According to ML-DFT-r2SCAN, the (21-30) surface of InP (space group P63mc) has a predicted band gap energy at the crystal face of 1.12 eV.